Task: estimate the ML-r2SCAN on a learned potential's paths result for O diffusion via vacancies in EuSn22WO48 (Cmm2) (path: the easiest).
Answer: migration barrier 1.39 eV

Task: estimate the ML-r2SCAN on a learned potential's paths result for Cu diffusion via vacancies in Cu3Sn (Pmmn) (path: the easiest).
Answer: migration barrier 0.54 eV